Surrogate-model predictions

[surrogate HSE06] cubic Y2O3 [Ia-3], first-neighbour pair formed by one Ca atom in place of a host Y atom and the Cu interstitial (remark: shallow levels aren't counted): transition level above valence band (+1/0) = 2.51 eV
[ML-estimated HSE06] wurtzite ZnO, Na on Zn's site next to interstitial N (remark: shallow levels aren't counted): (0/-1) level measured from the valence band maximum = 1.74 eV
[estimated HSE06] 4H-SiC, N_C substitution beside Cl at a C site (remark: shallow levels aren't counted): +1/0 level relative to the VBM = 2.3 eV
[surrogate HSE06] 2H-WS2 [P63/mmc], Li at a site normally held by W paired with Se on the S sublattice at nearest-neighbour distance (remark: shallow levels aren't counted): position of the -1/-2 level above the VBM = 0.79 eV
[ML-HSE06] α-Al2O3, 1NN complex of one Mn atom in place of a host Al atom with Zn at a site normally held by Al (remark: shallow levels aren't counted): +2/+1 level relative to the VBM = 0.39 eV
[surrogate HSE06] cubic In2O3, first-neighbour pair formed by Cu substituting for In and Ga at a site normally held by In (remark: shallow levels aren't counted): transition level above valence band (-1/-2) = 1.9 eV
[ML-predicted HSE06] fluorite CeO2, Ce on O's site next to Si on O's site (remark: shallow levels aren't counted): thermodynamic +5/+3 level above the valence band = 1.99 eV
[estimated HSE06] α-quartz SiO2, first-neighbour pair formed by Lu on the Si sublattice and one O atom in an interstitial position (remark: shallow levels aren't counted): position of the +1/0 level above the VBM = 1.39 eV
[estimated HSE06] ZB InP, Ga on P's site next to interstitial Li (remark: shallow levels aren't counted): position of the +1/0 level above the VBM = 0.55 eV
[ML-estimated HSE06] diamond, single Bi atom replacing C with S occupying one C site as its nearest neighbour (remark: shallow levels aren't counted): ε(+3/+1) − E_V = 0.45 eV
[estimated HSE06] silicon, H_i-K_i complex (remark: shallow levels aren't counted): +2/0 ionization level above the VBM = 0.19 eV
[ML-estimated HSE06] Cu2O [Pn-3m], interstitial Be atom and the Nb_Cu substitutional defect side by side (remark: shallow levels aren't counted): energy of the +2/+1 transition above the valence band top = 1.07 eV
[ML-estimated HSE06] zinc-blende SiGe, P on the Ge site paired with a W_Si substitution, an ordered alloy (remark: shallow levels aren't counted): ε(0/-1) above the valence band maximum = 0.96 eV
[estimated HSE06] HfZrO4 [Pc], first-neighbour pair formed by Sr on the Zr sublattice and Al occupying one Hf site, an ordered alloy (remark: shallow levels aren't counted): energy of the +1/0 transition above the valence band top = 0.72 eV
[ML-predicted HSE06] rock-salt MgO, Cu occupying one Mg site next to an interstitial Be atom (remark: shallow levels aren't counted): ε(+3/+2) above the valence band maximum = 0.12 eV
[ML-estimated HSE06] wurtzite GaN, P on Ga's site next to a vacancy of Ga (remark: shallow levels aren't counted): ε(+2/+1) above the valence band maximum = 0.46 eV